Sb3H3Se2S (#62) by ML-r2SCAN+rVV10 -> average phonon frequency 449 cm⁻¹
TaO2F2 (#2) by ML-r2SCAN and r2SCAN+rVV10 -> electronic polarizability 6.7 Å³ per formula unit
cobalt silver silicide CoAgSi (#31) by ML-r²SCAN -> worst-axis resistivity scaling figure of merit ρ0 × λ 43 ×10⁻¹⁶ Ω m²
CoAl(110) on HfGeO4(001) (scheelite structure) by ML-r2SCAN+rVV10 (remark: this method failed a lab check) -> angle of contact 117 °